## YBa₂As₆ (#191)
ML-r2SCAN results
interband ε2 at 1.25 eV: 12.7

## MgCo₂O₄ (#167)
ML-r2SCAN+U results
estimated minimum direct band gap: 2.47 eV